According to ML-r2SCAN+rVV10, cubic indium antimonide (110) deposited on hexagonal copper(I) iodide (10-10) (remark: this method failed a lab check) has a work of separation of 0.5 J/m².
According to ML-r2SCAN+rVV10, P-3m1 Ni2In3(01-11) on P-3m1 HfS2(0001) (remark: this method failed a lab check) has a work of separation of 0.6 J/m².